Within ML-r2SCAN+rVV10, C8H20I4N2Pb in P21/c is found to have a mh of 0.49 mₑ.
RaAgF4 in I4/mcm was studied in ML-HSE06 with spin-orbit coupling where it matters, averaged at 300 K, over all directions, where its direction-averaged hole mass from HSE06 equals 18.8 mₑ.